Estimated by a model fitted to DFT

Calculations on MoSi2-type TaNi₂(110) deposited on trigonal TiTe₂(0001) with surrogate r2SCAN+rVV10 yield a work of separation of 1.61 J/m².

With surrogate r2SCAN+rVV10, we obtain for the interface between Tl(0001) and rock salt-type HfN(110) (remark: this method has passed no lab check, and failed one on pairs that react) a work of separation of 1.95 J/m².

With surrogate r2SCAN+rVV10, we obtain for bcc V(110) deposited on monoclinic LaNbO₄(22-1) (remark: this method failed a lab check: work of separation) a work of separation of 2.33 J/m².

Calculations on orthorhombic HfSi(210) deposited on wolframite InNbO₄(010) with surrogate r2SCAN+rVV10 (remark: this method failed a lab check: work of separation) yield a work of separation of 1.79 J/m².

With surrogate r2SCAN+rVV10, we obtain for β-Mn-type Mo₃Al₂C(100) deposited on cubic SrMg(100) a work of separation of 2.71 J/m².

With surrogate r2SCAN+rVV10, we obtain for tetragonal WSi₂(110) deposited on body-centered tetragonal In(101) a work of separation of 1.8 J/m².

With surrogate r2SCAN+rVV10, we obtain for orthorhombic NiGe(101) deposited on monoclinic LuTaO₄(010) (remark: this method failed a lab check: work of separation) a work of separation of 0.9 J/m².

With surrogate r2SCAN+rVV10, we obtain for the interface between Pd(001) and C(001) (diamond type) (remark: this method failed its lab check) a work of separation of 3.33 J/m².